Machine-learning estimates, not calculations

Formula; Case; Theory; Migration barrier [eV]
β-gallium oxide; Co interstitial migration, q=+2; estimated DFT-r2SCAN; 0.37